Co₂MnSi (211)/NaYS₂ (0001) junction, fit 2 by ML-r2SCAN+rVV10 (remark: this method failed a lab check) → interface separation energy 0.72 J/m2
Al2S3 [I41/amd], Mg on Al's site, in the growth that favours it most by ML-r2SCAN with HSE06 band edges (remark: further charges may be stable) → formation energy with the Fermi level at midgap 0.14 eV
rhombohedral CaNiGe₂Te₆ [R3], (101̄1) surface plane by ML-r2SCAN+U → surface energy 0.26 J/m2
a-Hf₀.₆₃Si₀.₃₂Zr₀.₀₅Ox by ML-r2SCAN+rVV10 (remark: a learned potential made the glass) → formation energy -3.45 eV atom⁻¹
Fm-3m ErSb(100) on Pnma Cd2GeAs4(100), fit 2 by ML-r2SCAN+rVV10 with HSE06 band edges (remark: this method failed a lab check; 4f levels left out) → n-type Schottky barrier 0.52 eV
hexagonal trisodium phosphide (Na₃P) [P6₃/mmc] by ML-r²SCAN → electronic dielectric constant 6.29
In (001)–monolayer WS₂ interface by ML-r2SCAN+rVV10 with HSE06 band edges (remark: this method failed a lab check) → n-type Schottky barrier 0.48 eV
a-B₀.₄₆Mg₀.₃₂Al₀.₁₄Ge₀.₀₈O₁.₃₈ by ML-r2SCAN+rVV10 (remark: a learned potential made the glass) → volumetric mass density 2.75 g/cc
orthorhombic C₇H₉FO₃ [P2₁2₁2₁] by ML-r2SCAN+rVV10 → average electron effective mass 7.3 m0
monoclinic Sr₄LaMn₅O₁₃ [Pm], (013) surface plane, from the bulk band edges by ML-HSE06 → ionisation energy 5.24 eV
trigonal SrMg₂RuH₈ [P3̄m1] by ML-HSE06 → predicted electronic band gap 3.66 eV
a-Sb₀.₅₁Se₀.₂₇Ge₀.₂₂ by ML-r2SCAN with HSE06's shift (remark: a learned potential made the glass; this method failed a lab check) → predicted E_Tauc 0.29 eV
KBaCeSbO6 [F-43m] by ML-r²SCAN → average electron effective mass 25.8 m0
Ca₃Ti₂O₇ (100) covered by cubic PbTiO₃ (100) by ML-r2SCAN+rVV10 with HSE06 band edges → VBO (PbTiO₃ relative to Ca₃Ti₂O₇) 1.17 eV
OsAl₂ (101) covered by NbRuSb (100) by ML-r2SCAN+rVV10 with HSE06 band edges → VBO (NbRuSb relative to OsAl₂) -0.60 eV
orthorhombic Ca₃Ga₂Ge₂ [Immm] by ML-r²SCAN → electron-phonon resistivity at 300 K 55 μΩ-cm
Sb (0001) bonded to LaPO₄ (010) (monazite structure) by ML-r2SCAN+rVV10 (remark: this method failed a lab check) → work of interfacial separation per unit area 0.26 J/m2
Ca₃PN (110) with an Ag (100) overlayer by ML-r2SCAN+rVV10 with HSE06 band edges (remark: this method failed a lab check) → n-type Schottky barrier 1.62 eV
hexagonal Cd₁₂Cl₅F₁₉ [P6̄2m] by ML-HSE06 → electronic dielectric constant 2.81
tetragonal bismuth tungsten oxide (Bi₂WO₆) [P4₂/mnm] by ML-r2SCANh → ε_s 90
Rb2Ga2Se3O [C2], Si on O's site, in the growth that favours it most by ML-r2SCAN with HSE06 band edges (remark: further charges may be stable) → formation energy with the Fermi level at midgap 3.65 eV
tetragonal La₂Au₂Bi [P4/mbm], (211) surface plane by ML-r²SCAN → surface energy 0.78 J/m2
Tl in Ta at 900 K by ML-r²SCAN → intergranular segregation free energy -0.50 eV
tetragonal Sc₄IrPd₃ [P4/mmm] by ML-r²SCAN → modulus of elasticity in shear 44.1 GPa